# ML estimates for possibly hypothetical materials

At the ML-r²SCAN+rVV10 with HSE06 band edges level, Te-site F (F_Te) in Cd₈Te₇Se (space group #216) (Δμ at the growth limit of lowest defect ΔHf) (remark: further charges may be stable) shows a formation energy (charge +1, Fermi level at VBM) of 0.49 eV.

According to ML-r²SCAN+rVV10, LaDyAl2O6 (space group Pmn21) has a density of 7.19 g/cm^3.

At the ML-r2SCAN level, cadmium titanium oxide (CdTiO₃) (space group #148) shows a birefringence of 0.172.

According to ML-r2SCAN, ZrGd2 (space group I4/mmm) has a DOS(EF) of 0.97 per eV per atom.